Approximate values from a learned model for known or invented materials (not simulated directly)

Task: estimate the ML-r²SCAN+rVV10 result for SnH$_{5}$C$_{2}$AsO$_{3}$ (Cc).
Answer: width of the widest forbidden frequency range between phonon bands 1488 1/cm

Task: estimate the ML-r2SCAN result for Mg$_{6}$RaZnO$_{8}$ (P2/m).
Answer: width of the widest forbidden frequency range between phonon bands 3 1/cm

Q: What does ML-r²SCAN+U give for CsNi$_{3}$(SeO$_{4}$)$_{2}$(OH)$_{6}$ (R$\bar{3}$m)?
A: The width of the widest forbidden frequency range between phonon bands is 2450 1/cm.

Task: estimate the ML-r2SCAN result for CdAlSiO$_{4}$(OH) (P2$_{1}$/c).
Answer: width of the widest forbidden frequency range between phonon bands 2265 1/cm

Q: What does ML-r²SCAN+U+rVV10 give for MgCr$_{2}$PdF$_{12}$ (P312)?
A: The width of the widest forbidden frequency range between phonon bands is 43 1/cm.

Q: What does ML-r2SCAN give for ThZrO$_{4}$ (C2/c)?
A: The width of the widest forbidden frequency range between phonon bands is 2 1/cm.

Q: What does ML-r²SCAN+rVV10 give for In$_{5}$TeAs$_{3}$Se$_{2}$S$_{3}$ (Pmm2)?
A: The width of the widest forbidden frequency range between phonon bands is 17 1/cm.

Q: What does ML-r2SCAN give for Y$_{2}$Ir$_{2}$In (C2/c)?
A: The width of the widest forbidden frequency range between phonon bands is 4 1/cm.

Task: estimate the ML-r²SCAN+rVV10 result for MgGa2Ag2C2Se2S6 (P21/c).
Answer: width of the widest forbidden frequency range between phonon bands 556 1/cm

Q: What does ML-r²SCAN+U give for Sr$_{3}$NiSb$_{2}$O$_{9}$ (P6$_{3}$/mmc)?
A: The width of the widest forbidden frequency range between phonon bands is 47 1/cm.

Task: estimate the ML-r2SCAN result for ZrTaAs (Pnma).
Answer: width of the widest forbidden frequency range between phonon bands 4 1/cm

Task: estimate the ML-r2SCAN result for Ca$_{2}$MnHg$_{3}$Pb$_{6}$O$_{12}$ (P4/mmm).
Answer: width of the widest forbidden frequency range between phonon bands 20 1/cm

Q: What does ML-r2SCAN give for Sr$_{2}$VN$_{3}$ (C2/c)?
A: The width of the widest forbidden frequency range between phonon bands is 134 1/cm.

Q: What does ML-r2SCAN give for La15GdO24 (C2)?
A: The width of the widest forbidden frequency range between phonon bands is 33 1/cm.

Q: What does ML-r²SCAN+rVV10 give for YPSe2S2 (P-1)?
A: The width of the widest forbidden frequency range between phonon bands is 112 1/cm.

Task: estimate the ML-r2SCAN result for Sc$_{5}$SiS$_{5}$ (C2/m).
Answer: width of the widest forbidden frequency range between phonon bands 3 1/cm

Task: estimate the ML-r2SCAN result for garnet-type Ca$_{3}$In$_{2}$Ge$_{3}$O$_{12}$.
Answer: width of the widest forbidden frequency range between phonon bands 141 1/cm

Q: What does ML-r2SCAN give for LaY$_{3}$(BS$_{3}$)$_{4}$ (C2/c)?
A: The width of the widest forbidden frequency range between phonon bands is 229 1/cm.

Task: estimate the ML-r2SCAN result for ScZrTiB6 (P-6m2).
Answer: width of the widest forbidden frequency range between phonon bands 68 1/cm

Q: What does ML-r²SCAN+rVV10 give for Tl$_{2}$SeO$_{3}$ (P23)?
A: The width of the widest forbidden frequency range between phonon bands is 299 1/cm.

Task: estimate the ML-r²SCAN+U result for SrMn$_{19}$In$_{3}$S$_{12}$O$_{16}$ (P4/mmm).
Answer: width of the widest forbidden frequency range between phonon bands 15 1/cm

Q: What does ML-r²SCAN+rVV10 give for Fr$_{2}$MnTe$_{2}$ (I4$_{1}$)?
A: The width of the widest forbidden frequency range between phonon bands is 36 1/cm.

Q: What does ML-r2SCAN give for ZnNi$_{3}$S$_{4}$ (R$\bar{3}$m)?
A: The width of the widest forbidden frequency range between phonon bands is 8 1/cm.

Task: estimate the ML-r2SCAN result for Cs2Li3FeO4 (Ibam).
Answer: width of the widest forbidden frequency range between phonon bands 18 1/cm

Q: What does ML-r²SCAN+rVV10 give for AgCr$_{2}$Se$_{4}$ (Fd$\bar{3}$m)?
A: The width of the widest forbidden frequency range between phonon bands is 17 1/cm.

Task: estimate the ML-r²SCAN+U+rVV10 result for HfVCl$_{6}$ (P$\bar{3}$1m).
Answer: width of the widest forbidden frequency range between phonon bands 26 1/cm

Task: estimate the ML-r2SCAN result for NpTe (P4/nmm).
Answer: width of the widest forbidden frequency range between phonon bands 4 1/cm

Q: What does ML-r2SCAN give for BaZnFe$_{6}$O$_{11}$ (R$\bar{3}$m)?
A: The width of the widest forbidden frequency range between phonon bands is 7 1/cm.

Task: estimate the ML-r2SCAN result for Cs5Ba2Zn12P11 (P1).
Answer: width of the widest forbidden frequency range between phonon bands 23 1/cm

Q: What does ML-r²SCAN+rVV10 give for Sc$_{8}$As$_{7}$P (F$\bar{4}$3m)?
A: The width of the widest forbidden frequency range between phonon bands is 10 1/cm.

Task: estimate the ML-r2SCAN result for BaNi$_{2}$As$_{2}$ (I4/mmm).
Answer: width of the widest forbidden frequency range between phonon bands 13 1/cm

Task: estimate the ML-r2SCAN result for Sc$_{2}$AlFe$_{4}$Ge$_{6}$ (P$\bar{1}$).
Answer: width of the widest forbidden frequency range between phonon bands 1 1/cm